Task: estimate the ML-r2SCAN+rVV10 with HSE06 band edges result for the orthorhombic BaGeO₃ (001)/hexagonal SrIn₂P₂ (0001) heterojunction, fit 2.
Answer: VBM of BaGeO₃ relative to SrIn₂P₂ -3.91 eV

Q: What does ML-r2SCAN+rVV10 with HSE06 band edges give for the rhombohedral AgScO₂ (011̄2)/antiperovskite K₃OI (100) heterojunction?
A: The VBM of AgScO₂ relative to K₃OI is -0.42 eV.

Task: estimate the ML-r2SCAN+rVV10 with HSE06 band edges result for the cubic Li₃Sb (110)/orthorhombic LaGaO₃ (001) heterojunction.
Answer: VBM of Li₃Sb relative to LaGaO₃ 4.01 eV

Task: estimate the ML-r2SCAN+rVV10 with HSE06 band edges result for the monoclinic TiS₃ (001)/cubic MgS (100) heterojunction.
Answer: VBM of TiS₃ relative to MgS -0.04 eV

Task: estimate the ML-r2SCAN+rVV10 with HSE06 band edges result for the cubic SrO (100)/tetragonal Ba₂TiSi₂O₈ (100) heterojunction.
Answer: VBM of SrO relative to Ba₂TiSi₂O₈ 1.90 eV

Task: estimate the ML-r2SCAN+rVV10 with HSE06 band edges result for the rhombohedral MoS₂ (0001)/monoclinic In₂Ge₂O₇ (111) heterojunction.
Answer: VBM of MoS₂ relative to In₂Ge₂O₇ 2.14 eV

Task: estimate the ML-r2SCAN+rVV10 with HSE06 band edges result for I222 Ag2BaSnSe4(010) on F-43m BeS(110).
Answer: VBM of Ag₂BaSnSe₄ relative to BeS 1.98 eV

Q: What does ML-r2SCAN+rVV10 with HSE06 band edges give for the hexagonal K₃Bi (0001)/hexagonal BeO (0001)A heterojunction?
A: The VBM of K₃Bi relative to BeO is 4.64 eV.

Q: What does ML-r2SCAN+rVV10 with HSE06 band edges give for the tetragonal LaOF (001)/tetragonal BaSrTi₂O₆ (110) [perovskite (100)] heterojunction?
A: The VBM of LaOF relative to BaSrTi₂O₆ is 0.46 eV.

Q: What does ML-r2SCAN+rVV10 with HSE06 band edges give for the hexagonal BeO (112̄0)/tetragonal SnF₄ (001) heterojunction?
A: The VBM of BeO relative to SnF₄ is 3.68 eV.

Task: estimate the ML-r2SCAN+rVV10 with HSE06 band edges result for the tetragonal Ba₄As₂O (001)/tetragonal SrCu₂O₂ (101) heterojunction, fit 2.
Answer: VBM of Ba₄As₂O relative to SrCu₂O₂ 1.55 eV

Q: What does ML-r2SCAN+rVV10 with HSE06 band edges give for the hexagonal CdS (101̄0)/GaSe (0001) (P6₃/mmc) heterojunction?
A: The VBM of CdS relative to GaSe is -0.82 eV.

Task: estimate the ML-r2SCAN+rVV10 with HSE06 band edges result for the tetragonal Pb₂ZrTiO₆ (100) [perovskite (110)]/rhombohedral RbTmO₂ (101̄4) heterojunction (remark: 4f levels left out).
Answer: VBM of Pb₂ZrTiO₆ relative to RbTmO₂ 0.50 eV

Task: estimate the ML-r2SCAN+rVV10 with HSE06 band edges result for the tetragonal SnO₂ (100)/cubic AlP (110) heterojunction.
Answer: VBM of SnO₂ relative to AlP -2.44 eV

Q: What does ML-r2SCAN+rVV10 with HSE06 band edges give for F-43m YPtSb(110) on R3m InSe(0001)?
A: The VBM of YPtSb relative to InSe is 1.38 eV.

Q: What does ML-r2SCAN+rVV10 with HSE06 band edges give for the SiC (100) (F4̄3m)/tetragonal Pr₂O₂Te (103) heterojunction (remark: 4f levels left out)?
A: The VBM of SiC relative to Pr₂O₂Te is -0.25 eV.

Q: What does ML-r2SCAN+rVV10 with HSE06 band edges give for Fd-3m Si(100) on R-3m CdCN2(01-12)?
A: The VBM of Si relative to CdCN₂ is 1.60 eV.

Task: estimate the ML-r2SCAN+rVV10 with HSE06 band edges result for the tetragonal TlInSe₂ (110)/orthorhombic Ba₅Sb₄ (001) heterojunction.
Answer: VBM of TlInSe₂ relative to Ba₅Sb₄ -1.05 eV

Task: estimate the ML-r2SCAN+rVV10 with HSE06 band edges result for the fluorite ThO₂ (110)/cubic CdS (110) heterojunction.
Answer: VBM of ThO₂ relative to CdS -1.31 eV

Q: What does ML-r2SCAN+rVV10 with HSE06 band edges give for the orthorhombic AlTaO₄ (010)/orthorhombic CaTiO₃ (100) heterojunction?
A: The VBM of AlTaO₄ relative to CaTiO₃ is 0.28 eV.

Task: estimate the ML-r2SCAN+rVV10 with HSE06 band edges result for the rhombohedral RbTbSe₂ (101̄4)/orthorhombic ScAlN₂ (110) [wurtzite (10-10)] heterojunction, fit 2 (remark: 4f levels left out).
Answer: VBM of RbTbSe₂ relative to ScAlN₂ 0.57 eV

Q: What does ML-r2SCAN+rVV10 with HSE06 band edges give for Fm-3m LiF(100) on P212121 BaGeO3(001)?
A: The VBM of LiF relative to BaGeO₃ is -2.32 eV.

Task: estimate the ML-r2SCAN+rVV10 with HSE06 band edges result for the thortveitite-type In₂Si₂O₇ (110)/trigonal Se (101̄0) heterojunction.
Answer: VBM of In₂Si₂O₇ relative to Se -2.62 eV

Task: estimate the ML-r2SCAN+rVV10 with HSE06 band edges result for F-43m ZnSe(110) on P63/mmc LiO(10-12).
Answer: VBM of ZnSe relative to LiO 1.09 eV